formula  space group  system  functional  remark  result
zirconium nitride chloride monolayer on a Ti₃C₂Cl₂ electrode  -  -  ML-r²SCAN+rVV10  -  unrelaxed work of separation 0.23 J/m²
Mg4Te3Se  Pmn21  Te vacancy  ML-DD-RSH-CAM  further charges may be stable  transition level above valence band (0/-1) 3.48 eV
NaSrBr3  Cmcm  -  ML-DFT-r2SCAN  -  electronic permittivity by r2SCAN 2.98
lead(II) oxide (100) deposited on barium triselenide (001)  -  -  ML-r²SCAN+rVV10  this method failed a lab check  work of separation 0.19 J/m²
Al3 Mo1 Ru3 Sc7  #164  -  ML-DFT-r2SCAN  -  mean linear thermal expansion at 300 K 9.2 ppm/K
Ag2 Cu1 Ga1 O4  #10  (100) surface  ML-r²SCAN+rVV10  -  ionization energy 5.59 eV
Cl3 Cu1 Na1  #178  -  ML-r²SCAN+rVV10  without LO-TO splitting  highest zone-center phonon frequency 308 cm-1
La3ScSe6  Cmc21  -  ML-HSEsol  without LO-TO splitting  highest zone-center phonon frequency 275 cm-1